Properties predicted by machine learning (not first-principles results).

Task: estimate the ML-DFT (r2SCAN) result for a neutral Nb vacancy in Nb3VRu3Pt3 (Pm-3m) (Nb-rich).
Answer: change of net moment 0.00 μB

Task: estimate the ML-r2SCAN+rVV10 result for LaPTeSe3 (C222_1).
Answer: distance to the next valence band 0.360 eV

Task: estimate the ML-DFT (r2SCAN) result for the (010) surface of TlBaNbO4 (Pnma).
Answer: tensile surface stress averaged over directions 0.25 N/m

Q: What does ML-r2SCAN+rVV10 shifted to the HSE06 gap give for AsRuO4 (P2_1/m)?
A: The refractive index at 589 nm is 3.00.

Q: What does ML-r2SCAN+U give for Na2PbMnV2O8 (P-3)?
A: The largest atomic moment is 4.2 μB.

Q: What does ML-r2SCAN+rVV10 shifted to the HSE06 gap give for SrBW3Se13 (C2)?
A: The direct absorption at 589 nm is 4.5 per μm.

Q: What does ML-DFT (r2SCAN) give for CrAgTe (P2_13) (at 300 K)?
A: The frequency below which heat is carried (90%) is 76 cm-1.

Task: estimate the ML-DFT (r2SCAN) result for Tm3Rh4Cd (R-3m).
Answer: resistivity times mean free path along worst axis 16.7 ×10⁻¹⁶ Ω m²